Surrogate-model predictions

At the ML-r²SCAN+rVV10 level, a LuMg(111) [Pm-3m]/TiW(110) [Fd-3m] [bcc (110)] junction shows a work of separation of 2.62 J/m².
At the ML-r²SCAN+rVV10 level, a Mo(110) [Im-3m]/CaTiO3(100) [Pnma] junction (remark: this method failed a lab check: work of separation) shows a work of separation of 2.23 J/m².